Wherever a method is named below, the value is a machine-learned estimate of what it would give, not a calculation or measurement. Some random noise has been added.

Using surrogate r2SCAN, we find that the segregation energy for an interface between HfRh and Si(111) containing the B_i defect (remark: an idealized interface) is -2.5 eV.
Based on surrogate r2SCAN, the segregation energy (minimum dopant energy over interface sites minus its energy within the semiconductor) for a single Au interstitial at the SiGe(001) face beneath a layer of Pt3Si (remark: an idealized interface) is estimated at -2.2 eV.
Method: surrogate r2SCAN; property: segregation energy per atom (most stable interface position minus a position inside the semiconductor); structure: an interface between WSi2 and SiGe(001) containing the Cu_i defect (remark: an idealized interface); value: -2.1 eV.
Our surrogate r2SCAN estimate of the segregation energy per dopant atom for an extra Zn atom between lattice sites at the buried interface of Ir2Si (Co2Si type)-covered SiGe(001) (remark: an idealized interface) is -1.9 eV.
Note on an interface between Ta2Si and Si(001) containing interstitial Ti (remark: an idealized interface): bulk-to-interface segregation energy with surrogate r2SCAN is about -1.7 eV.
